Formula, Space group, System, Theory, Remark, Result
trigonal AuHfMo(20-21) surface, P3m1, -, ML-r²SCAN, -, γ_surf 2.0 J m-2
monolayer GaSe on Sn(101), -, -, ML-r2SCAN+rVV10 with HSE06 band edges, this method failed a lab check, electron Schottky barrier 0.8 eV
tetragonal FeNiSb2Ti2, I-42d, "nickel hopping between interstitial positions, ion charge: 3, path: the easiest", ML-r2SCAN on a learned potential's paths, -, E_mig 1.1 eV
hexagonal U, P6_3/mmc, single platinum impurity atom, ML-r²SCAN, -, solution energy relative to the elemental solute -1.2 eV
NiAl(110)/Ta3N5(110) (pseudobrookite type) interface, -, -, ML-r2SCAN+rVV10, this method failed a lab check, W_sep 1.5 J m-2
triclinic Rb2Ni(H2As2O7)2·2H2O, P-1, at 300 K, ML-r2SCAN+U, -, isotopically pure lattice thermal conductivity 1.1 W/(m·K)
trigonal FeO6PaPt, P-31c, chromium replacing protactinium, ML-r2SCAN with HSE06 band edges, further charges may be stable, acceptor ionization energy (0/-1) 1.1 eV
tetragonal GdMoO7Rh2, P4/mmm, -, ML-r2SCAN+U, -, optical permittivity ε_opt 9